Estimates, from a fitted model

ML-estimated melting temperature [K]:
Fe3Li2Cs2Br10 = 737
KCs4Te2PF18 = 624
FeHoGe = 1695
RuTl = 1378
Rb1.29Cs0.71TeBr6 = 928
Fe3RbBr7 = 789
KTi2Al5O12 = 1849
lutetium scandate (LuScO3) = 2445
PdBaF4 = 1176
HgTlI3 [Cmcm] = 524
Tl9Ru8Nd26 [P4/mbm] = 1090
antimony pentafluoride (SbF5) = 374
Rh3Gd2Se2 = 1630
Mg2S3 = 1250
Te6I2O11 = 886
Pt15Cr2Ca3 = 1862